Estimates for ideal, clean interfaces

When trigonal silicon ditelluride (0001) on cubic barium fluoride (111) is calculated with ML-estimated r2SCAN+rVV10 (remark: this method failed a lab check: work of separation), the work of separation is 0.22 J/m^2.
We ran ML-estimated r2SCAN+rVV10 on Pm-3m PdCu3(100) on Pnma Cr3C(011) and found that its work of separation is 3.92 J/m^2.